amorphous Mg51Fe49 oxide; ML-r2SCAN with HSE06's shift (remark: a learned potential made the glass; this method failed a lab check); estimated Tauc gap: 3.97 eV
non-crystalline 91.3ZrO₂-8.7Nb₂O₅ (mol%); ML-r2SCAN with HSE06's shift (remark: a learned potential made the glass; this method failed a lab check); estimated Tauc gap: 4.49 eV
non-crystalline Si₀.₇₆Al₀.₁₆Sr₀.₀₈O₀.₅₆₆N₀.₈₄₉; ML-r2SCAN with HSE06's shift (remark: a learned potential made the glass; this method failed a lab check); estimated Tauc gap: 4.93 eV
non-crystalline Ge₁₄Sb₂₁Te₅₃Se₁₂; ML-r2SCAN with HSE06's shift (remark: a learned potential made the glass; this method failed a lab check); estimated Tauc gap: 0.70 eV
non-crystalline 32.4Y₂O₃-59.2SiO₂-8.5B₂O₃ (mol%); ML-r2SCAN with HSE06's shift (remark: a learned potential made the glass; this method failed a lab check); estimated Tauc gap: 6.32 eV
non-crystalline 81.7SiO₂-18.3La₂O₃ (mol%); ML-r2SCAN with HSE06's shift (remark: a learned potential made the glass; this method failed a lab check); estimated Tauc gap: 6.53 eV
non-crystalline Ge₆₇Te₂₆Se₇; ML-r2SCAN with HSE06's shift (remark: a learned potential made the glass; this method failed a lab check); estimated Tauc gap: 0.35 eV
amorphous Co41Ge38Hf21 oxide; ML-r2SCAN with HSE06's shift (remark: a learned potential made the glass; this method failed a lab check); estimated Tauc gap: 4.48 eV
non-crystalline Sb₃₃As₄Se₆₃; ML-r2SCAN with HSE06's shift (remark: a learned potential made the glass; this method failed a lab check); estimated Tauc gap: 1.35 eV
non-crystalline 40.2ZrO₂-37.8TiO₂-11.6Nb₂O₅-10.4La₂O₃ (mol%); ML-r2SCAN with HSE06's shift (remark: a learned potential made the glass; this method failed a lab check); estimated Tauc gap: 4.35 eV
non-crystalline Ge₃₆Te₅₅Co₉; ML-r2SCAN with HSE06's shift (remark: a learned potential made the glass; this method failed a lab check); estimated Tauc gap: 0.55 eV
non-crystalline 88.3TiO₂-11.7B₂O₃ (mol%); ML-r2SCAN with HSE06's shift (remark: a learned potential made the glass; this method failed a lab check); estimated Tauc gap: 4.04 eV